Surrogate-model predictions

{"compound": "tetragonal KAlF4(001) on a trigonal Cs2PtC2(11-20) substrate", "method": "surrogate r2SCAN+rVV10", "ideal work of separation (W_sep) [J m-2]": 0.46}
{"compound": "NaCl-type LaBi(100) on an orthorhombic SrSi6N8(110) substrate", "method": "surrogate r2SCAN+rVV10", "remark": "this method failed a lab check: work of separation", "ideal work of separation (W_sep) [J m-2]": 1.86}